Predictions of a model fitted to DFT for possibly hypothetical materials (not simulated directly).

Calculations on Tl<sub>2</sub>CaZrSe<sub>4</sub> (I-42m, no. 121) with ML-r2SCAN+rVV10 yield a compression modulus of 29.6 GPa. With ML-RPBE, we obtain for the MgCu<sub>3</sub>Sn<sub>3</sub>Rh<sub>5</sub> (112) surface (I4/mmm, no. 139) a RPBE-calculated hydrogen adsorption energy ΔE_H* of -0.58 eV. Calculations on amorphous Ga<sub>44</sub>As<sub>19</sub>Se<sub>37</sub> with ML-HSE (remark: a learned potential made the glass) yield an estimated bandgap without tail states of 2.28 eV. Calculations on RuZnPO<sub>4</sub>·H<sub>2</sub>O (Pc, no. 7) with ML-r2SCAN+U and HSE06 yield an electronic dielectric constant of 3.35. Calculations on amorphous (GeO<sub>2</sub>)<sub>0.901</sub>(Al<sub>2</sub>O<sub>3</sub>)<sub>0.066</sub>(La<sub>2</sub>O<sub>3</sub>)<sub>0.033</sub> with ML-r²SCAN (remark: a learned potential made the glass) yield an energy of formation (E<sub>form</sub>) of -2.30 eV atom⁻¹. Calculations on amorphous Zn52Hf36W7La5 oxide with ML-r²SCAN (remark: a learned potential made the glass) yield a dielectric constant κ (static) of 17.3. Calculations on the AlGaN<sub>2</sub> (0001)/Hf<sub>2</sub>Au interface with ML-r2SCAN with HSE06 band edges (remark: this method failed a lab check) yield a barrier height Φ<sub>Bn</sub> of 1.42 eV. Calculations on HgGaAsSe (R3m, no. 160) with ML-r²SCAN yield a static dielectric constant of 18.2.